Estimated by a model fitted to DFT

formula	method	remark	work of separation [J/m²]
SnSe(010) (Cmcm) on top of tetragonal Ba$_3$TiS$_5$(001)	ML-r2SCAN+rVV10	-	0.59
face-centered cubic Rh(110) on top of orthorhombic Sr$_2$Si(001)	ML-r2SCAN+rVV10	this method failed a lab check: work of separation	2.83
R-3c Zr3O(11-23) on F-43m GaAs(110)	ML-r2SCAN+rVV10	this method failed a lab check: work of separation	2.41
WC-type ZrTe(10$\bar{1}$1) on top of rhombohedral NaHoS$_2$(0001)	ML-r2SCAN+rVV10	this method failed a lab check: work of separation	1.03
Fm-3m NbN(100) on C2/m In2Si2O7(010)	ML-r2SCAN+rVV10	this method failed a lab check: work of separation	2.12
γ-Ni(111) on top of cubic SrF$_2$(110)	ML-r2SCAN+rVV10	this method failed a lab check: work of separation	0.56
face-centered cubic Pt(110) on top of ilmenite-type CaSnO$_3$(10$\bar{1}$4)	ML-r2SCAN+rVV10	this method failed a lab check: work of separation	1.81
hexagonal Ru$_2$B$_3$(10$\bar{1}$2) on top of cubic HfRu(100)	ML-r2SCAN+rVV10	-	5.09
rhombohedral InSe(0001) on top of rhombohedral La$_2$GeI$_2$(0001)	ML-r2SCAN+rVV10	-	0.17
P63/mmc Zr3Al3C5(0001) on F-43m InAs(111)A	ML-r2SCAN+rVV10	this method failed a lab check: work of separation	1.59
interface between Nb(110) and Ga$_2$O$_3$(010) (β-gallia type)	ML-r2SCAN+rVV10	this method failed a lab check: a work of adhesion's change between two substrates	3.37
interface between Cr(110) and B-terminated rhenium diboride-type ReB$_2$(0001)	ML-r2SCAN+rVV10	this method has passed no lab check, and failed one on pairs that react	4.43
hexagonal Ti(10$\bar{1}$1) on top of orthorhombic SnS(100)	ML-r2SCAN+rVV10	this method failed a lab check: work of separation	2.7
tetragonal CoSn$_2$(110) on top of L12 VRh$_3$(111)	ML-r2SCAN+rVV10	-	3.33
interface between Ti(0001) and TiO$_2$(101) (rutile type)	ML-r2SCAN+rVV10	this method failed a lab check: a work of adhesion's change between two substrates	3.54
full-Heusler Co$_2$MnSn(100) on top of 2H delafossite AgAlO$_2$(10$\bar{1}$0)	ML-r2SCAN+rVV10	this method failed a lab check: work of separation	2.13